ML-DFT-r2SCAN predicts that the (001) surface of YMgScO4 [Pnma] (from the bulk band edges) has an ionization potential of 6.3 eV.
ML-r2SCAN+rVV10 gives amorphous Si39Al33Zr28 oxide (remark: a learned potential made the glass) a formation energy relative to the pure elements of -3.2 eV atom⁻¹.
ML-r2SCAN+rVV10 with HSE06 band edges gives Fd-3m ZnAl2S4(111) on Pnma SrCO3(101) a valence-band edge of ZnAl₂S₄ above that of SrCO₃ of 2.1 eV.
ML-DFT-r2SCAN predicts that a Hf₃GaN₂(011) slab [Immm, #71] has a surface formation energy of 1.9 J/m2.
ML-r2SCAN+rVV10 predicts that the (001) surface of La5SbTe5 [C2/m] has a surface formation energy of 0.7 J/m2.
ML-DFT-r2SCAN predicts that LiCuSb [P6₃mc, #186] has a formation energy of -0.3 eV atom⁻¹.
ML-r2SCAN+rVV10 with HSE06 band edges predicts that Se (101̄0) (P3₁21) deposited on Pb₃O₄ (100) (Pbam) has a valence-band edge of Se above that of Pb₃O₄ of 1.0 eV.
ML-DFT-r2SCAN gives Zn2MoO5 [Ama2] a B0 of 72 GPa.